Output of a DFT surrogate for materials that may not exist (not first-principles results):

1. MoNbLi3Na3O8 in P2/c: ML-DFT-HSE06 estimated bandgap 1.83 eV
2. V8Sr2O11 in I4/mmm: ML-r2SCAN, from the Fermi surface average plasma frequency 1.39 eV
3. BiSb7S12(001) in C2/m: ML-r2SCAN+D4 valence band maximum below the vacuum level 5.94 eV
4. hexagonal Be(0001)/PrOF(001) (P4/nmm) interface: ML-r2SCAN+rVV10 with HSE06 band edges (remark: this method failed a lab check; 4f levels left out) Schottky barrier to the conduction band 2.88 eV
5. Li2PbTcCl8 in P-1: ML-r2SCAN+rVV10 estimated bandgap 1.67 eV
6. amorphous Y0.6Hf0.4O1.7 on InP: ML-r2SCAN with hybrid band edges (remark: a learned potential made the glass; this method failed a lab check) electron injection barrier 2.56 eV
7. Al3Hf2Ca2P3N6O9 in Ima2: ML-DFT-r2SCAN estimated bandgap 3.69 eV
8. Ba52Mo48 amorphous alloy (2.555 g/cc): ML-DFT-r2SCAN (remark: a learned potential made the glass) DC dielectric constant 15.4
9. a-Ti0.45Zr0.24Y0.22Lu0.09O1.845: ML-DFT-r2SCAN (remark: a learned potential made the glass) DC dielectric constant 23.7
10. KSF5 in Pbcm: ML-G0W0 with spin-orbit coupling estimated bandgap 9.67 eV
11. InRuScY in P4mm: ML-DFT-r2SCAN free-carrier plasma frequency 4.38 eV
12. WGaNbThC2 in Pmm2: ML-DFT-r2SCAN free-carrier plasma frequency 3.42 eV
13. orthorhombic LaYO3(001) covered by tetragonal ZrO2(001): ML-r2SCAN+rVV10 (remark: this method failed a lab check) ideal work of separation 2.37 J/m2
14. K3NdP2O8 in P21/m: ML-DFT-r2SCAN (remark: 4f levels left out) estimated bandgap 5.81 eV
15. tetragonal VNi3(101) covered by cubic TiC(100): ML-r2SCAN+rVV10 (remark: this method failed a lab check) ideal work of separation 4.08 J/m2
16. cubic NaCl(100) covered by trigonal GeO2(10-11): ML-r2SCAN+rVV10 (remark: this method failed a lab check) ideal work of separation 0.65 J/m2
17. monolayer ZrS3 on HfN(100): ML-r2SCAN+rVV10 unrelaxed work of adhesion 3.63 J/m2
18. Cu(001) coating on NbSi2(0001): ML-r2SCAN+rVV10 (remark: this method failed a lab check) ideal work of separation 3.53 J/m2
19. La2As in I-43m, neutral La vacancy (V_La), La-rich regime: ML-r2SCAN+rVV10 formation energy E_f 1.37 eV
20. Au2PtF8 in P-1: ML-r2SCAN+rVV10 and PBEsol+U ε_s 7.6
21. AlGaPt6Ca2 in R-3m: ML-DFT-r2SCAN free-carrier plasma frequency 3.20 eV
22. InP0.625As0.375/Ga0.625In0.375As heterojunction, strained to GaAs (001): ML-HSE06 + SOC (remark: this method failed a lab check) CBM of the second layer relative to the first layer -0.01 eV
23. Ga4Ni2La3 in C2/m: ML-DFT-r2SCAN E_f -0.62 eV per atom
24. Cu3Au(111) coating on HfGeO4(001): ML-r2SCAN+rVV10 with HSE06 band edges Schottky barrier to the conduction band 1.84 eV
25. Te18H6F6N2O4 in P21/c, N vacancy (V_N): ML-DD-RSH-CAM (remark: further charges may be stable) (0/1+) CTL above the VBM 0.63 eV
26. amorphous Cu74La26 oxide: ML-r2SCAN with HSE06's shift (remark: a learned potential made the glass; this method failed a lab check) estimated E_g (Tauc) 3.52 eV
27. BiScPd in P213: ML-DFT-r2SCAN average electron effective mass 1.11 m_e
28. In6Cr6Rb2S9O6 in P42/mnm: ML-r2SCAN+D4 shear modulus G 21.9 GPa
29. CoAg3F6 in R-3m, Co_Ag + Ag_Co antisite pair, charge: 0: ML-DFT-r2SCAN close anti-site pair energy 1.13 eV
30. tetragonal Ba2ZrO4(110)/monoclinic Ga2O3(100) heterointerface: ML-r2SCAN+rVV10 with HSE06 band edges VBM of the film relative to the substrate 0.77 eV
31. a-Zr0.48Ta0.27Ga0.25O2.01: ML-r2SCAN+rVV10 (remark: a learned potential made the glass) mass per unit volume 6.20 g cm⁻³
32. Sn(101) contact to WSi2N4 monolayer: ML-r2SCAN+rVV10 unrelaxed work of adhesion 0.29 J/m2